| Formula | Space group | Case | Functional | Remark | Result |
|---|---|---|---|---|---|
| AuIn<sub>2</sub> contact on 4H-SiC (000-1) | - | - | ML-r2SCAN with HSE06 band edges | this method failed a lab check | electron barrier 2.3 eV |
| In5P3S3 | Pmm2 | S vacancy | ML-r2SCAN with HSE06 band edges | further charges may be stable | transition level above valence band (0/-1) 1.5 eV |
| Th (100) [Fm-3m]/RbDyO<sub>2</sub> (0001) [R-3m] contact | - | - | ML-r2SCAN+rVV10 with HSE06 band edges | this method failed a lab check; 4f levels left out | electron barrier 4.3 eV |
| strontium gold germanide (Sr<sub>3</sub>Au<sub>3</sub>Ge<sub>2</sub>) | #63 | (010) surface | ML-DFT (r2SCAN) | - | work function 2.6 eV |